Approximate values: calculated results with some random noise added.

The shift of the electron barrier obtained with approximate HSE06 + SOC (Ansatz) for B_Ge in the amorphous layer of the a-Ti0.33(Si,Ge)0.67/Si0.5Ge0.5 contact (sample 2, site 1, neighbors: 1 Ti + 4 Ge) is about 0.0 eV.
The approximate r²SCAN (VASP, unrelaxed) shift of the electron barrier for P_Ge at the a-Ni0.50(Si,Ge)0.50/Si0.5Ge0.5 contact (plane 3, site 2, 3 Ge + 1 Si neighbours, sample 3) is about -0.57 eV.
Using approximate HSE06 + SOC, we find that the shift of the electron barrier for the antimony atom replacing silicon at film site 10, with 4 titanium and 3 silicon neighbours, in wide sample 10 of an amorphous Ti0.50Si0.50 contact to silicon is about 0.0 eV.
As for a substitutional antimony impurity at the amorphous-Ti0.50Si0.50-on-Si contact (sample 7, atomic plane 1, Si site 3, first shell of 4 Ti and 2 Si), the shift of the electron barrier with approximate r²SCAN (VASP, unrelaxed) comes out at -0.21 eV.
Here the shift of the electron barrier for the Sb-on-Si defect in atomic layer 2 (site 1, next to 4 Si atoms) of the Si/amorphous Y0.33Si0.67 junction, sample 2 is given by approximate r²SCAN (VASP, relaxed) as -0.42 eV.
The approximate HSE06 + SOC prediction for the shift of the electron barrier of sample 2 of the junction between amorphous Ti0.50Ge0.50 and the underlying Ge with one C atom in an interstice of the film (site 1, coordination shell of 3 Ti and 1 Ge) is about -0.1 eV.
If you need the shift of the electron barrier for As for Si in plane 2 (site 1, with 4 Si as neighbours) at a contact of amorphous Ti0.50Si0.50 on Si, sample 1, approximate r²SCAN (VASP, relaxed, cutoff ev: 450, datasets: semicore) gives about -0.20 eV.
Approximate r²SCAN (VASP, relaxed, spin orbit: False) puts the shift of the electron barrier for a substitutional indium impurity at the amorphous-Ti0.50Si0.50-on-Si contact (sample 23, atomic plane 3, Si site 4, first shell of 1 Ti and 4 Si) at 0.32 eV.
For reference, the approximate HSE06 + SOC shift of the electron barrier for the carbon interstitial at site 3 (3 Ti, 3 Ge and 1 Si neighbours) in an amorphous Ti0.50(Si,Ge)0.50 contact layer on Si0.5Ge0.5 (sample 3) is about 0.1 eV.
We consider the Al impurity with 4 germanium and 1 silicon neighbors in a cavity of the amorphous Ti0.50(Si,Ge)0.50 overlayer contacting the Si0.5Ge0.5 substrate (site 2 of sample 11), for which the approximate r²SCAN (VASP, relaxed) shift of the electron barrier is -0.07 eV.
For a system consisting of C in a void of the film (site 1, with no as neighbours) at a contact of amorphous Ti0.33Si0.67 on Si, sample 4, the approximate r²SCAN (VASP, relaxed) shift of the electron barrier is -0.1 eV.
The approximate r²SCAN (VASP, relaxed) prediction for the shift of the electron barrier of sulfur incorporated in place of silicon in amorphous Ti0.50(Si,Ge)0.50 contacting the Si0.5Ge0.5 substrate (site 9, adjacent to 6 Ti and 2 Ge, wide sample 4) is -0.1 eV.
Within approximate HSE06 + SOC, the shift of the electron barrier for aluminum substituted for silicon at site 3 (next to 2 Ge and 2 Si) in atomic plane 2 of wide sample 6 of an amorphous Ti0.50(Si,Ge)0.50 contact on Si0.5Ge0.5 comes to about 0.1 eV.
Checked the approximate r²SCAN (VASP, unrelaxed) shift of the electron barrier for the Se-doped a-Ti0.50(Si,Ge)0.50/Si0.5Ge0.5 contact (wide-cell sample 3, dopant on Ge site 8 in plane 5, with 1 Ge and 3 Si neighbors) and got about -0.7 eV.
The table lists the approximate r²SCAN (VASP, relaxed) shift of the electron barrier for a substitutional boron impurity at the a-Ti0.62(Si,Ge)0.38-on-Si0.5Ge0.5 contact (sample 1, atomic plane 3, Si site 1, first shell of 2 Ge and 2 Si) as about 0.45 eV.
The approximate HSE06 (VASP, unrelaxed, k points: 2) data give the shift of the electron barrier for the P-on-Si defect in atomic layer 3 (site 1, next to 4 Si atoms) of the Si/amorphous Ti0.50Si0.50 junction, sample 14 as about -0.29 eV.
